Machine-learning estimates, not calculations

[surrogate r2SCAN+rVV10] Im-3 IrP3(100) on P4mm BaTiO3(100): work of separation = 1.1 J/m²
[surrogate r2SCAN+rVV10] CrB-type TaB(001) grown on cubic CaTe(100) (remark: this method failed a lab check: work of separation): work of separation = 1.7 J/m²
[surrogate r2SCAN+rVV10] hexagonal Nd(0001) grown on cubic LaB6(111): work of separation = 2.2 J/m²
[surrogate r2SCAN+rVV10] Bi(0001) bonded to Y-terminated YB2(11−21) (aluminium diboride structure) (remark: this method has passed no lab check, and failed one on pairs that react): work of separation = 1.3 J/m²
[surrogate r2SCAN+rVV10] hexagonal YB2(11-20) grown on rhombohedral KDyS2(10-14) (remark: this method failed a lab check: work of separation): work of separation = 1.2 J/m²
[surrogate r2SCAN+rVV10] C40 TaGe2(10-10) grown on cubic ScPd3(111): work of separation = 3.1 J/m²
[surrogate r2SCAN+rVV10] cubic HfB12(100) grown on tetragonal ZrS(001): work of separation = 2.6 J/m²
[surrogate r2SCAN+rVV10] P-3m1 Ta2C(10-10) on Pm-3m AuZn(100): work of separation = 4.2 J/m²
[surrogate r2SCAN+rVV10] L10 NbIr(101) grown on rhombohedral NaScO2(10-11) (remark: this method failed a lab check: work of separation): work of separation = 1.4 J/m²
[surrogate r2SCAN+rVV10] Pmmn Cu3Al(100) on R-3m RbLaS2(0001) (remark: this method failed a lab check: work of separation): work of separation = 0.3 J/m²
[surrogate r2SCAN+rVV10] Pm-3m HfRu(100) on Pm-3m Sc3InN(110): work of separation = 3.3 J/m²
[surrogate r2SCAN+rVV10] trigonal Ta2C(0001) grown on orthorhombic IrSi(010): work of separation = 5.3 J/m²
[surrogate r2SCAN+rVV10] oP10-CrB4(101) grown on orthorhombic SiS2(010) (remark: this method failed a lab check: work of separation): work of separation = 0.7 J/m²
[surrogate r2SCAN+rVV10] trigonal Ni2In3(01-11) grown on tetragonal HgCdTe2(001) [zincblende (100)] (remark: this method failed a lab check: work of separation): work of separation = 0.9 J/m²
[surrogate r2SCAN+rVV10] P4/mcc TaTe4(100) on R-3c IrF3(10-11) (remark: this method failed a lab check: work of separation): work of separation = 1.2 J/m²
[surrogate r2SCAN+rVV10] P63/mmc BaAgP(10-10) on F-43m AlSb(100): work of separation = 1.3 J/m²